ML estimates for known or invented materials (not simulated directly).

BaRuTeO₆ in I4, temperature: 300 by ML-r2SCAN meta-GGA => mean lattice thermal conductivity with one isotope of each element at 300 K by the Boltzmann equation in r2SCAN 4.0 W/(m K)
NiCr2F12 in Pcca, at 300 K by ML-r2SCAN+U+rVV10 => isotopically pure lattice thermal conductivity 1.55 W/(m K)